ML estimates for real and hypothetical materials (not simulated directly)

| Crystal | Symmetry | Method | Remark | Result |
|---|---|---|---|---|
| Al4Li3Ti | No. 31 | ML-DFT (r2SCAN) | - | reflectance (λ = 633 nm) 58.7 % |
| BiGaHf2Sr4Se | No. 62 | ML-DFT (r2SCAN) | - | cohesion energy calculated with SO coupling 3.70 eV/atom |
| Sc8BAs3Se3 | No. 166 | ML-DFT (r2SCAN) | - | maximum plasma energy ħω_p 2.90 eV |
| Pd(001)/Ta2C(01−11) | - | ML-r2SCAN+rVV10 | this method failed a lab check | contact angle 1 deg |